Surrogate-model predictions

P6/mmm ZrB2(0001) on P-3m1 HfSe2(0001) was studied in ML-estimated r2SCAN+rVV10 (remark: this method failed a lab check: work of separation), where its work of separation equals 1.9 J/m². Within ML-estimated r2SCAN+rVV10, InGaAs2(001) [zincblende (100)] with a copper tantalum telluride (100) overlayer is found to have a work of separation of 0.9 J/m². Within ML-estimated r2SCAN+rVV10, I-42d MgGeAs2(110) on R-3c Al2O3(0001) is found to have a work of separation of 1 J/m². nickel(001) deposited on N-terminated Ti3AlN(111) was studied in ML-estimated r2SCAN+rVV10 (remark: this method has passed no lab check, and failed one on pairs that react), where its work of separation equals 4.1 J/m².